Machine-learning estimates, not calculations

| formula | symmetry | case | method | remark | result |
|---|---|---|---|---|---|
| wurtzite AlN | - | Fe substituting for Al paired with an Y atom occupying an Al site | estimated HSE06 | shallow levels aren't counted | distance of the 0/-1 level below the conduction band 2.28 eV |
| 4H-SiC | P63mc | F replacing a C atom paired with an extra, interstitial Na atom | ML-predicted HSE06 | - | binding energy when E_F lies at mid-gap 0.33 eV |
| SiO2 | - | mobile interstitial Y with charge +3, α-quartz | estimated r2SCAN | - | activation energy for migration 0.56 eV |
| diamond cubic Si | - | O on Si's site next to S on Si's site | ML-estimated HSE06 | shallow levels aren't counted | transition level above valence band (+2/+1) 0.44 eV |
| wurtzite GaN | P63mc | Lu on the Ga sublattice paired with a single Te atom replacing N at nearest-neighbour distance | ML-estimated HSE06 | - | neutral binding energy -0.03 eV |
| bixbyite In2O3 | Ia-3 | nearest-neighbour pair of an extra F atom between lattice sites and S on the O sublattice | estimated HSE06 | - | binding energy (positive if they attract) (S_O(+4) + F_i(-1) → S_O–F_i(+3)) 1.78 eV |
| diamond | - | first-neighbour pair formed by a single Be atom replacing C and Cd on the C sublattice | surrogate HSE06 | - | energy lowering upon pairing, Be_C(0) + Cd_C(+1) → Be_C–Cd_C(+1) 6.33 eV |
| tungstenite (WS2) | P63/mmc | nearest-neighbour pair of the Nb_W substitutional defect and the Nb-on-W substitution | ML-predicted HSE06 | - | binding energy at E_F = the conduction band's bottom -0.63 eV |
| HfO2 | Pca21 | C on the O site next to Cd in place of one Hf atom | estimated HSE06 | shallow levels aren't counted | thermodynamic -2/-4 level above the valence band 3.7 eV |
| InGaZnO4 | P2/m | scandium atom occupying an indium site next to the zinc vacancy, an ordered alloy | estimated HSE06 | - | binding energy (attraction positive) for Sc_In(0) + v_Zn(+1) → Sc_In–v_Zn(+1) -0.07 eV |
| HfZrO4 | Pc | scandium in place of one zirconium atom beside a Ba_Hf substitution, an ordered alloy | ML-predicted HSE06 | - | fixed-charge binding energy for Ba_Hf(0) + Sc_Zr(-1) → Ba_Hf–Sc_Zr(-1) 0.47 eV |
| rhombohedral LaAlO3 | - | complex of C substituting for Al and a V_Al vacancy | ML-predicted HSE06 | - | energy lowering upon pairing, C_Al(+1) + v_Al(+1) → C_Al–v_Al(+2) 0.79 eV |
| zinc-blende ZnTe | - | Al at a site normally held by Zn immediately neighbouring Be at an interstitial site | estimated HSE06 | - | reaction energy gain for Al_Zn(+1) + Be_i(+2) → Al_Zn–Be_i(+3) -0.71 eV |
| monoclinic ZrO2 | P21/c | substitutional B on the Zr sublattice beside substitutional Ag on the Zr sublattice | ML-predicted HSE06 | shallow levels aren't counted | +1/0 thermodynamic level below the CBM 4.52 eV |
| Si2N2O | Cmc21 | S on O's site next to Se on N's site | ML-estimated HSE06 | - | E_B (neutral) 0.32 eV |
| litharge-type SnO | - | Pd interstitial, q = 0 | estimated r2SCAN | - | migration barrier 0.72 eV |
| rock-salt MgO | - | B on Mg's site next to Sr on Mg's site | ML-estimated HSE06 | shallow levels aren't counted | +2/+1 ionization level above the VBM 0.26 eV |
| zinc-blende InP | F-43m | Si_In-Y_In complex | estimated HSE06 | - | binding energy (positive if they attract) (between neutral defects) 0.07 eV |
| β-Ga2O3 | - | nearest-neighbor pair of a gallium interstitial and selenium at an oxygen site | surrogate HSE06 | - | neutral complex dissociation energy 0.34 eV |
| fluorite-type NiSi2 | - | Sr_Si–V_Si complex | estimated r2SCAN | - | kinetic barrier to long-range diffusion 2.16 eV |
| fluorite CaF2 | - | nearest-neighbor pair of Zr on the Ca site and Mg at a Ca site | ML-HSE06 | - | complex binding energy for total charge -2 0.24 eV |
| In0.5Ga0.5As, with In and Ga in alternate (001) planes (the real alloy is mostly random) | - | Hf on interstitial sites, q = +1 | estimated HSE06 | - | energy barrier for diffusion (excluding formation) 1.34 eV |
| zinc-blende BAs | - | single As vacancy paired with interstitial Ni at nearest-neighbour distance | surrogate HSE06 | - | energy lowering upon pairing, v_As(+1) + Ni_i(0) → v_As–Ni_i(+1) 1.18 eV |
| Al2O3 | C2/m | migration of interstitial tungsten, θ-phase, charge 0 | ML-HSE06 | - | migration barrier 0.87 eV |